Surrogate-model predictions

Within estimated HSE06, a Hf–vacancy defect pair (Hf$_{\mathrm{Si}}$–V$_{\mathrm{Si}}$) in 3C-SiC [F$\bar{4}$3m, No. 216] (remark: shallow levels aren't counted) is found to have a transition level above valence band (0/-1) of 1.11 eV. Ta on Ga's site next to interstitial Mn in β-Ga2O3 [C2/m] was studied in ML-estimated HSE06, where its binding energy (positive if they attract) (Fermi level at the conduction band's bottom) equals 0.39 eV. Within estimated HSE06, an In–C defect pair (In$_{\mathrm{Zr}}$–C$_{\mathrm{i}}$) in monoclinic ZrO$_{2}$ [P2$_{1}$/c, No. 14] is found to have a binding energy (positive if they attract) (In_Zr(-1) + C_i(-2) → In_Zr–C_i(-3)) of -0.16 eV. Within ML-estimated r2SCAN, diffusion of O-site Br via O vacancies in tetragonal ZrSiO$_{4}$ [I4$_{1}$/amd, No. 141] (zircon-type, charge state +1) is found to have a migration barrier of 4.03 eV. Within surrogate HSE06, interstitial Cr next to interstitial N in HfO2 [Pca21] (remark: shallow levels aren't counted) is found to have a transition level above valence band (+3/+2) of 2.03 eV. C on Al's site next to Ti on La's site in rhombohedral LaAlO3 [R-3c] was studied in surrogate HSE06 (remark: shallow levels aren't counted), where its transition level above valence band (+4/+3) equals 0.25 eV. Within ML-predicted HSE06, a Sc–vacancy defect pair (Sc$_{\mathrm{Hf}}$–V$_{\mathrm{Hf}}$) in monoclinic HfZrO$_{4}$ [Pc, No. 7] (long-range-ordered alloy) is found to have a binding energy (positive if they attract) (Fermi level at the host's own trapped hole's level) of 0.58 eV. Within ML-predicted HSE06, Fe on Zn's site next to interstitial H in zinc-blende ZnS [F-43m] is found to have a binding energy (positive if they attract) (between neutral defects) of 0.59 eV. A Ga–vacancy defect pair (Ga$_{\mathrm{Hf}}$–V$_{\mathrm{Si}}$) in hafnon (HfSiO$_{4}$) was studied in estimated HSE06, where its binding energy (positive if they attract) (Fermi level at the valence band's top) equals 0.9 eV. Within surrogate r2SCAN, P migration by the interstitial mechanism in Ge [Fd-3m] (diamond-cubic, charge -1) is found to have a migration barrier of 0.66 eV. A W–Cr defect pair (W$_{\mathrm{Ga}}$–Cr$_{\mathrm{i}}$) in GaN was studied in estimated HSE06 (remark: shallow levels aren't counted), where its transition level below conduction band (+1/0) equals 0.5 eV. A F–Cu defect pair (F$_{\mathrm{Si}}$–Cu$_{\mathrm{i}}$) in Si was studied in ML-estimated HSE06 (remark: shallow levels aren't counted), where its transition level above valence band (+2/+1) equals 0.26 eV.